Estimates from a network trained on simulations for known or invented materials.

crystal, functional, remark, ΦBn [eV]
CoSi2(110)/ML SnS2 junction, ML-r2SCAN+rVV10 with HSE06 band edges, this method failed a lab check, 0.58
monolayer Bi2Te3 on ZrTe2, ML-r2SCAN+rVV10 with HSE06 band edges, this method failed a lab check, -0.07
Pt3Sn(111)/ML ZrS2 junction, ML-r2SCAN+rVV10 with HSE06 band edges, this method failed a lab check, 0.47
monolayer BiOCl on Hf(10-10), ML-r2SCAN+rVV10 with HSE06 band edges, this method failed a lab check, -0.01
Ag(111)/ML Bi2Se3 junction, ML-r2SCAN+rVV10 with HSE06 band edges, this method failed a lab check, -0.89
monolayer GaS on V(110), ML-r2SCAN+rVV10 with HSE06 band edges, this method failed a lab check, 1.46
TaC(100)/ML BiOCl junction, ML-r2SCAN+rVV10 with HSE06 band edges, this method failed a lab check, -0.49
IrTe2/ML HfS2 junction, ML-r2SCAN+rVV10 with HSE06 band edges, this method failed a lab check, 0.31
In(001)/ML ZrNCl junction, ML-r2SCAN+rVV10 with HSE06 band edges, this method failed a lab check, 0.18
TaN(100)/ML SnO junction, ML-r2SCAN+rVV10 with HSE06 band edges, this method failed a lab check, 1.52
TiN(100)/ML SnSe junction, ML-r2SCAN+rVV10 with HSE06 band edges, this method failed a lab check, 0.09
monolayer PbI2 on Zn(0001), ML-r2SCAN+rVV10 with HSE06 band edges, this method failed a lab check, -0.02
CoSi2(111)/ML GeS junction, ML-r2SCAN+rVV10 with HSE06 band edges, this method failed a lab check, 1.29
monolayer HfS2 on In(001), ML-r2SCAN+rVV10 with HSE06 band edges, this method failed a lab check, 0.27
monolayer MoSi2N4 on PdBi2, ML-r2SCAN+rVV10 with HSE06 band edges, this method failed a lab check, 0.16
ZrSiSe/ML SnSe2 junction, ML-r2SCAN+rVV10 with HSE06 band edges, this method failed a lab check, 0.21
Pb(110)/ML MoSSe (S side down) junction, ML-r2SCAN+rVV10 with HSE06 band edges, this method failed a lab check, 0.22
IrO2(110)/ML WS2 junction, ML-r2SCAN+rVV10 with HSE06 band edges, this method failed a lab check, 1.56
NbSe2/ML GaSe junction, ML-r2SCAN+rVV10 with HSE06 band edges, this method failed a lab check, 2.16
monolayer HfS2 on TaC(100), ML-r2SCAN+rVV10 with HSE06 band edges, this method failed a lab check, 0.25
Y(10-10)/ML ZrS2 junction, ML-r2SCAN+rVV10 with HSE06 band edges, this method failed a lab check, 0.51
IrTe2/ML ZrS2 junction, ML-r2SCAN+rVV10 with HSE06 band edges, this method failed a lab check, 0.30
Mo(111)/ML phosphorene junction, ML-r2SCAN+rVV10 with HSE06 band edges, this method failed a lab check, 0.85
TaC(100)/ML MoSe2 junction, ML-r2SCAN+rVV10 with HSE06 band edges, this method failed a lab check, 0.30
NiSi2(110)/ML Sb2Te3 junction, ML-r2SCAN+rVV10 with HSE06 band edges, this method failed a lab check, -0.12
Ti2CCl2/ML BiOBr junction, ML-r2SCAN+rVV10 with HSE06 band edges, this method failed a lab check, -0.09
NbN(100)/ML PtS2 junction, ML-r2SCAN+rVV10 with HSE06 band edges, this method failed a lab check, 0.89
NiSi2(110)/ML GaSe junction, ML-r2SCAN+rVV10 with HSE06 band edges, this method failed a lab check, 1.31
VTe2/ML BiOCl junction, ML-r2SCAN+rVV10 with HSE06 band edges, this method failed a lab check, 0.18
Cu(111)/ML WSSe (Se side down) junction, ML-r2SCAN+rVV10 with HSE06 band edges, this method failed a lab check, 0.80
monolayer phosphorene on Ti3C2Cl2, ML-r2SCAN+rVV10 with HSE06 band edges, this method failed a lab check, 0.72
monolayer WSSe (S side down) on ZrSiS, ML-r2SCAN+rVV10 with HSE06 band edges, this method failed a lab check, 0.88